Estimates, from a fitted model

For each compound: ML-estimated bandgap [electron volts]; ML-estimated formation energy [eV per atom]; ML-estimated static dielectric constant; ML-estimated bulk modulus [GPa]
Al<sub>4</sub>PbO<sub>7</sub> | 5.02 -3.03 12.4 88
Ba<sub>4</sub>NaGe<sub>3</sub>S<sub>10</sub>I | 2.83 -1.50 10.3 33.3
BaSn<sub>2</sub>As<sub>2</sub> | 0.42 -0.63 27.3 48.6
B<sub>0.6</sub>Co<sub>0.4</sub>N | 2.11 -0.55 10.1 209
InSnS [R-3m] | 0.66 -0.46 15.9 36.8
Cs<sub>2</sub>NaDyBr<sub>6</sub> | 5.39 -2.17 7.5 16.5
K<sub>10</sub>Zn<sub>4</sub>Si<sub>4</sub>Se<sub>17</sub> | 2.96 -1.13 7.8 21.8
B0.544Al0.096In0.13Ga0.23P | 1.86 -0.33 11.4 114